crystal, symmetry, system, method, remark, result
film of Pm-3m scandium trialuminide (111) on R-3m KSmS2(10-14), -, -, ML-r2SCAN+rVV10 with HSE06 band edges, this method failed a lab check; 4f levels left out, n-type Schottky barrier 0.7 eV
BaMg2O3, Cmc21, (110) surface, ML-r²SCAN, -, surface formation energy 0.9 J/m²
PbW2Se8, P2/c, (011) surface, ML-r²SCAN, -, E_vac − E_VBM 5.1 eV
amorphous Ta57Hf43 oxynitride with 60% N, -, -, ML-r2SCAN+rVV10, a learned potential made the glass, Young's modulus 158 GPa
lutetium niobate, P2/c, -, ML-r²SCAN, -, "isotopically pure average lattice thermal conductivity at room temperature (r2SCAN, BTE) 5 W/(m·K)"
Ca-doped Ir at 750 K, -, -, ML-r²SCAN, -, free energy change per solute atom on segregation from the bulk to grain boundaries -1.5 eV
crystalline Ta3ZrN4 on amorphous ZrO2 with 7 O/nm² between them, -, -, ML-r²SCAN, a learned potential made the glass; this method failed a lab check, effective work function of the metal on the dielectric 4.5 eV
Ti3CCo2, Immm, (123) surface, ML-r²SCAN, -, r2SCAN-calculated sulfur adsorption energy ΔE_S -3.3 eV
Sr2O(CN2), R-3m, F on O's site, ML-DD-RSH-CAM, further charges may be stable, charge-state transition level (-/0) referenced to the VBM 6.1 eV
a-As48Se52, -, -, ML-r2SCAN+rVV10, a learned potential made the glass, ρ 4.4 g/cm^3
rubidium iodide, Pm-3m, (110) surface, ML-r2SCAN+rVV10, -, E_vac − E_VBM 5.4 eV
Na2MnPdF6, P1, -, ML-r²SCAN, -, effective mass of holes 7 m_e